# Estimates from a network trained on simulations for real and hypothetical materials (not simulated directly)

With ML-r2SCAN meta-GGA, we obtain for MnN7 (P4/mmm) an intrinsic resistivity at 300 K of 47 μΩ-cm.

With ML-r2SCAN meta-GGA, we obtain for V2MoGe2 (P4/mbm) an unscreened plasma frequency of 2.6 eV.

With ML-r²SCAN+U, we obtain for La10Mg3Be2Mo5S30 (C2/c) (remark: without LO-TO splitting) a highest Γ-point phonon frequency of 540 1/cm.

With ML-r2SCAN meta-GGA, we obtain for the (001) surface of BaPdP2O7 (P-1) an ionization energy of 6.0 eV.

With ML-RPBE, we obtain for the (100) surface of Tl3BiSc2S6 (C2/m) a DFT-RPBE CO adsorption energy of -0.1 eV.

With ML-r2SCAN meta-GGA, we obtain for KBa(CO3)F (P-6m2) a conduction-band effective mass of 0.7 m_e.

Calculations on La2TiNpO3N3 (Pm) with ML-r2SCAN meta-GGA yield a predicted energy gap of 0.6 eV.

With ML-r²SCAN+rVV10, we obtain for BL BiSe (remark: this method failed a lab check) a separation work of 0.33 J/m².

With ML-r2SCAN meta-GGA, we obtain for ZnSnAsP (Cc) a high-frequency dielectric constant ε∞ of 12.

Calculations on NbAsS5 (P2_13) with ML-r²SCANh yield a static relative permittivity of 7.

With ML-PBEsol+U, we obtain for Rh2SiO5 (Fddd) a high-frequency dielectric constant ε∞ of 7.5.

Calculations on Ni16USi7O32 (P-43m) with ML-r²SCAN+U yield a modulus of rigidity (G) of 85 GPa.

With ML-HSE06+SOC, we obtain for Al0.6875Ga0.3125As0.6875P0.3125/In0.3125Al0.375Ga0.3125As0.8125P0.1875, coherently strained to (001)-oriented InP (remark: this method failed a lab check) a conduction band offset ΔEc (positive if lower in Al0.6875Ga0.3125As0.6875P0.3125) of -0.1 eV.

With ML-r2SCAN meta-GGA, we obtain for TaRu5Si4 (R-3m) a formation energy per atom of -0.6 eV atom⁻¹.

Calculations on amorphous Ge23As4Te44S29 (at.%) with ML-r²SCAN with HSE06's shift (remark: a learned potential made the glass; this method failed a lab check) yield a predicted Tauc gap energy ET of 0.9 eV.

With ML-r2SCAN meta-GGA, we obtain for RhIn on Si(001), with segregated Be a specific interfacial energy of 0.1 J/m².